Estimates, from a fitted model

# ML-estimated highest phonon frequency ω_max [cm⁻¹]; ML-estimated linear thermal expansion coefficient [ppm/°C]; ML-estimated thermal conductivity [W/(m K)]; ML-estimated modulus of compression [GPa]; ML-estimated Debye temperature [kelvin]
La2TbIO4: 577, 13.5, 2.65, 68, 260
SrMnF4: 439, 16.0, 1.90, 67, 360
ZnCr2SnBa2F14: 613, 17.7, 1.01, 53, 310
diphosphorus trisulfide: 557, 25.5, 2.91, 14, 230
Ho2CdTe4: 170, 9.2, 1.24, 45, 160
La2Ba3Se4O11: 738, 16.2, 1.39, 57, 280
IrRb2Br6: 229, 36.8, 0.62, 14, 120
scandium arsenate: 914, 6.1, 9.3, 170, 580
K2NbCl6: 333, 34.3, 0.80, 15, 180
SrBa2TeS6: 400, 16.2, 0.86, 37, 230
Hf0.03Sn0.97SiO4 (space group I41/amd): 1017, 3.6, 14.1, 190, 610
RhB2: 840, 7.7, 49.4, 260, 590
In2Al5Sb7: 321, 4.9, 8.0, 54, 260
Pb6H5InO8: 1820, 18.6, 0.97, 37, 190
Te0.18GaSe0.82: 305, 9.9, 7.1, 35, 210
SZnP: 441, 9.3, 4.13, 53, 330